- SrPd2 (Fd-3m): ML-DFT (r2SCAN) unscreened plasma frequency 2.8 eV
- W7B20 (C2/m): ML-DFT (r2SCAN) unscreened plasma frequency 3.1 eV
- HfNb (P-6m2): ML-r2SCAN, from the Fermi surface mean plasma frequency 5.1 eV
- CaAgBi (P63/mmc): ML-r2SCAN+rVV10 unscreened plasma frequency 0.9 eV
- W2Pt3Te (P4/mmm): ML-DFT (r2SCAN) unscreened plasma frequency 4.7 eV
- AgRuFeIn (Pmmm): ML-DFT (r2SCAN) unscreened plasma frequency 4.0 eV
- Pr2Ni2Sn3 (Cmcm): ML-DFT (r2SCAN) plasma energy ħω_p (r2SCAN) 2.4 eV
- V6Bi3Sb2Te (C2/m): ML-r2SCAN+rVV10 unscreened plasma frequency 1.6 eV
- Y3VZn2In6Sn (P-6m2): ML-DFT (r2SCAN) unscreened plasma frequency 2.3 eV
- Fe10Ge3Si3 (P-62m): ML-DFT (r2SCAN) unscreened plasma frequency 2.9 eV
- Er12PdGa3 (Pmmm): ML-DFT (r2SCAN) unscreened plasma frequency 1.8 eV
- CoPt3 (P63/m): ML-DFT (r2SCAN) unscreened plasma frequency 4.9 eV
- Ga5Ni3Pd3Rh5 (P4/mmm): ML-DFT (r2SCAN) unscreened plasma frequency 3.6 eV
- Cu3Cr2O8 (Cmce): ML-DFT (r2SCAN) unscreened plasma frequency 0.9 eV
- CrCo5 (Pmmn): ML-DFT (r2SCAN) unscreened plasma frequency 4.2 eV
- AlFe8GeOs8 (P3m1): ML-DFT (r2SCAN) unscreened plasma frequency 2.4 eV
- BaGa4Al3 (P4/mmm): ML-DFT (r2SCAN) unscreened plasma frequency 5.2 eV
- Zr4Ti2F (P63/mcm): ML-DFT (r2SCAN) unscreened plasma frequency 2.3 eV
- MnBCoGa (R-3): ML-DFT (r2SCAN) unscreened plasma frequency 2.2 eV
- Ta3Ge2C2 (P6_3/mmc): ML-DFT (r2SCAN) unscreened plasma frequency 4.7 eV
- IrNi5Ta6 (Cmmm): ML-DFT (r2SCAN) unscreened plasma frequency 4.9 eV
- Ti7TaC8 (Fm-3m): ML-DFT (r2SCAN) plasma energy ħω_p (r2SCAN) 4.4 eV
- Ti7Ge3Mo2CN3 (Pmmm): ML-DFT (r2SCAN) unscreened plasma frequency 3.3 eV
- MnSiTe3 (P-31m): ML-DFT (r2SCAN) unscreened plasma frequency 2.1 eV